These calculated values have been blurred a little, so none is exact.

Entry for substitutional Zr on the Si site paired with substitutional B on the Si site in α-quartz SiO2 (P3221): approximate HSE06 trap depth E_c − E_t (−1/0) = about 5.74 eV.
Here the donor ionization energy (0/+1) for Zn on Al's site next to a vacancy of O in α-Al2O3 (R-3c) is given by approximate HSE06 as 4.56 eV.
For an O vacancy defect paired with substitutional Hf on the Al site in alpha-Al2O3 (R-3c), the approximate HSE06 trap depth E_c − E_t (+2/+3) is 6.01 eV.
Checked the approximate HSE06 trap depth E_c − E_t (+3/+5) for Ca on Zr's site next to N on O's site in monoclinic ZrO2 (P21/c) (remark: Ca_Zr–N_O(+5) may not be converged) and got 3.87 eV.
For a system consisting of a native O interstitial paired with H in an interstitial position in c-In2O3, the approximate HSE06 trap depth E_c − E_t (+1/+2) is about 1.65 eV.
When C on Ga's site next to P on N's site in wurtzite GaN (P63mc) (remark: C_Ga–P_N(+1) can rearrange into a lower defect; C_Ga–P_N can rearrange into a lower defect; at or just beyond a band edge in HSE06) is treated with approximate HSE06, the donor ionization energy (0/+1) is -0.33 eV.
Here the trap depth E_c − E_t (−1/0) for a Hf vacancy defect paired with substitutional Ti on the Hf site in o-HfO2 (Pca21) (remark: the host may rearrange around Ti_Hf–v_Hf(0); the host may rearrange around Ti_Hf–v_Hf(-1); Ti_Hf–v_Hf can rearrange into a lower defect) is given by approximate HSE06 as about 4.41 eV.
[approximate HSE06] The trap depth E_c − E_t (−4/−2) for substitutional Ga on the Hf site paired with substitutional Al on the Hf site in ordered Hf0.5Zr0.5O2 (Pc, compositionally ordered alloy) (remark: some electrons of Al_Hf–Ga_Hf(-4) may be the host's own; Al_Hf–Ga_Hf(-4) may not be converged) is 0.74 eV.
In the approximate HSE06 description of Li in an interstitial position paired with substitutional Li on the Ga site in β-Ga2O3, the donor ionization energy (0/+1) is 2.70 eV.
Method: approximate HSE06; property: trap depth E_c − E_t (+5/+7); structure: Li in an interstitial position paired with substitutional C on the O site in m-HfO2 (remark: the host may rearrange around C_O–Li_i(+7); C_O–Li_i(+7) may not be converged; C_O–Li_i(+5) may not be converged); value: about 3.75 eV.
With approximate HSE06, the trap depth E_c − E_t (+2/+3) for a C vacancy defect paired with substitutional S on the C site in 4H-SiC (P63mc) is 2.7 eV.
Next is substitutional Zr on the Al site paired with substitutional Be on the Al site in wurtzite AlN, where approximate HSE06 puts the trap depth E_c − E_t (−1/0) at about 0.2 eV.
